Estimated by a model fitted to DFT

orthorhombic IrSi(101)/cubic NaI(100) interface | ML-predicted r2SCAN+rVV10 (remark: this method failed a lab check: work of separation) | work of interfacial separation 0.35 J/m²
cubic AlP(111)A/trigonal MgBr2(0001) interface | ML-predicted r2SCAN+rVV10 | work of interfacial separation 0.29 J/m²
tetragonal CrO2(101)/hexagonal Mg(0001) interface | ML-predicted r2SCAN+rVV10 | work of interfacial separation 2.7 J/m²
cubic GeTe(110)/cubic InAs(100) interface | ML-predicted r2SCAN+rVV10 | work of interfacial separation 0.52 J/m²